Estimated by a model fitted to DFT

- Fm-3m PaAs(100) on Fd-3m Ge(111): ML-estimated r2SCAN+rVV10 (remark: this method failed a lab check: work of separation) interfacial work of separation 1.58 J/m2
- Fe(110) on Ti-ended Ti2GaC(0001) (211 MAX structure): ML-estimated r2SCAN+rVV10 (remark: this method has passed no lab check, and failed one on pairs that react) interfacial work of separation 4.83 J/m2
- cubic FeRh(100) covered by cubic ScAl3(110): ML-estimated r2SCAN+rVV10 interfacial work of separation 3.9 J/m2
- tetragonal NbAs(001) covered by cubic BaMoO3(110): ML-estimated r2SCAN+rVV10 interfacial work of separation 2.71 J/m2
- cubic LaTe(100) covered by cubic Pd13Te3(100): ML-estimated r2SCAN+rVV10 interfacial work of separation 2.32 J/m2
- L12 NbIr3(111) covered by cubic Pd3Sn(111): ML-estimated r2SCAN+rVV10 interfacial work of separation 4.34 J/m2
- orthorhombic CaAg(111) covered by cubic Co2MnSi(111): ML-estimated r2SCAN+rVV10 interfacial work of separation 2.59 J/m2
- monoclinic Li3TaO4(001) covered by cubic YPd3(100): ML-estimated r2SCAN+rVV10 (remark: this method failed a lab check: work of separation) interfacial work of separation 1.57 J/m2